## melt-quenched amorphous Si18.9Sr13.5Ta6.2O50.3N11
an ML model of a learned potential results
density: 4.2 g/cm³

## Ag6S2Se (001) surface [C2/m]
ML-DFT (r2SCAN) results
ionization energy: 5.5 eV

## VTcH22C16N4 [Pbcm]
ML-r2SCAN+rVV10 results
estimated band gap: 1.4 eV

## GaHf2O8Ta [Imm2]
ML-DFT (r2SCAN) results
mean electron effective mass: 1.7 m_e

## Ca2BN2Br [P21/m]
ML-DFT (r2SCAN) results
static dielectric constant: 8

## Cu8La3NiPd3 [P-4m2]
ML-DFT (r2SCAN) results
plasma frequency: 3.4 eV

## Ag2PuTe4Zn [I-4]
ML-DFT (r2SCAN) results
estimated band gap: 0.0 eV

## Na(110)/rutile-type TiO2(100) interface
ML-r2SCAN+rVV10 with HSE06 band edges results
electron barrier: 0.2 eV

## RbSrYWO6 [P4/nmm]
ML-DFT (r2SCAN) results
mean lattice thermal conductivity with one isotope of each element at 300 K by the Boltzmann equation in r2SCAN: 3 W/(m K)

## CoI3La5O16 [P-1]
ML-r2SCAN+U results
shear modulus: 38 GPa

## hexagonal WS2(0001)/tetragonal CuGaSe2(110) junction
ML-r2SCAN+rVV10 with HSE06 band edges results
valence offset (film less substrate): 0.2 eV

## CaMgGa4 [P-6m2]
ML-DFT (r2SCAN) results
shear modulus: 34 GPa

## cubic RbBr(100)/trigonal SnSe2(0001) junction
ML-r2SCAN+rVV10 with HSE06 band edges results
valence offset (film less substrate): -0.2 eV

## Re(0001)/SrO-terminated SrTiO3(001) interface
ML-r2SCAN+rVV10 with HSE06 band edges results
electron barrier: 0.6 eV

## cubic Au(111)/tetragonal BaCu2O2(001) stack
ML-r2SCAN+rVV10 with HSE06 band edges results
remark: this method failed a lab check
electron barrier: 1.7 eV

## Ga4Mo4Sb4Zr (111) surface [P-4m2]
ML-DFT (r2SCAN) results
surface energy: 1.4 J/m2

## Al0.1875Ga0.8125N/In0.1875Al0.5Ga0.3125N on ZnO(0001)
ML-HSE06+SOC results
remark: this method failed a lab check
hole barrier from the first layer into the second: 0.1 eV

## IrW gate on a-HfSiO4
ML-DFT (r2SCAN) results
remark: a learned potential made the glass; this method failed a lab check
effective work function: 4.6 eV

## cubic SrSe(100)/orthorhombic ScAlN2(110) [wurtzite (10-10)] junction
ML-r2SCAN+rVV10 with HSE06 band edges results
valence offset (film less substrate): 0.3 eV

## AsCs3Ga2O12V2 (010) surface [C2/c]
ML-DFT (PBEsol) results
surface energy: 0.3 J/m2

## c-BN(110)–LaCu2 interface
ML-r2SCAN with HSE06 band edges results
remark: this method failed a lab check
electron barrier: 2.3 eV

## BL SnTi2Te6
ML-r2SCAN+rVV10 results
remark: this method failed a lab check
work of separation: 0.35 J/m²

## Bi(0001)/1L SnS2
ML-r2SCAN+rVV10 with HSE06 band edges results
remark: this method failed a lab check
electron barrier: 0.2 eV

## Ag7Ni5Sn [P-62c]
ML-DFT (r2SCAN) results
plasma frequency: 4.2 eV

## Bi2Ni3Pb3Sn2 [R-3m]
ML-r2SCAN+rVV10 results
bulk modulus: 63 GPa

## melt-quenched amorphous La20.6Zr8.5Ti7.7O63.2
ML-DFT (r2SCAN) results
remark: a learned potential made the glass
static dielectric constant: 25

## hexagonal Ho(10-10) grown on cubic PrCd(100)
ML-r2SCAN+rVV10 results
remark: this method failed a lab check
work of separation: 2.1 J/m²

## Zr(0001)/Mo-terminated SrMoO3(001) interface
ML-r2SCAN+rVV10 results
remark: this method failed a lab check
work of separation: 3.6 J/m²

## Co8Se28Tb14Te (101) surface [Pnnm], from the bulk band edges
ML-hybrid DFT (HSE06) results
remark: 4f levels left out
ionization energy: 5.6 eV

## Al2B2Mn5 (100) surface [Cmce]
ML-RPBE results
adsorption energy of CH3 by RPBE: 0.4 eV

## Cs2OSTe (130) surface [Cc]
ML-r2SCAN+rVV10 results
surface energy: 0.3 J/m2

## AuInO2 [P63/mmc], (10-12) surface, from the bulk band edges
ML-hybrid DFT (HSE06) results
ionization energy: 5.6 eV